formula & space group & system & functional & remark & result \\
\hline
AgFe3S5 & P21 & Fe vacancy & ML-r2SCAN with HSE06 band edges & further charges may be stable & transition level above valence band (0/-1) 0.90 eV \\
FePtInO$_{5}$ & P$\bar{1}$ & - & ML-r2SCAN+U & - & formation energy -1.37 eV per atom \\
BaCa$_{2}$F$_{8}$ & C2/m & - & ML-r2SCAN meta-GGA & - & electron effective mass 11.1 electron masses \\
Sc$_{3}$Ru$_{2}$Zn & P$\bar{3}$m1 & - & ML-r2SCAN meta-GGA & - & phonon-limited resistivity at 300 K 13.3 μΩ cm \\
B2 HoMg(110) deposited on hexagonal WS$_{2}$(0001) & - & - & ML-r2SCAN+rVV10 with HSE06 band edges & this method failed a lab check; 4f levels left out & electron barrier 0.53 eV \\
ScNiGa & Pnma & - & ML-r2SCAN meta-GGA & - & plasma frequency 3.76 eV \\
MgCd3Te4 & P-43m & Li on Cd's site, in the growth that favours it most & ML-r2SCAN+rVV10 with HSE06 band edges & further charges may be stable & formation energy with Fermi level in mid gap 0.23 eV \\
melt-quenched amorphous AsSbTeS (atomic ratio As:Sb:Te:S = 6:11:29:54) & - & - & ML-r2SCAN with HSE06's shift & a learned potential made the glass; this method failed a lab check & estimated Tauc gap 1.00 eV \\
Pd(111) on Li3PO4(110) (lithiophosphate structure) & - & - & ML-r2SCAN+rVV10 with HSE06 band edges & - & electron barrier 5.18 eV \\
K2Sr(SO4)2·6H2O & P21/c & (010) surface, from the bulk band edges & ML-r2SCAN+U & - & ionization energy 7.02 eV \\
Ca4NiRh2C5 & C2/m & - & ML-r2SCAN meta-GGA & - & bulk modulus 85 GPa \\
AlSb/GaAs on a (001) GaSb substrate & - & - & ML-HSE06+SOC & this method failed a lab check & hole barrier from the first layer into the second -0.16 eV \\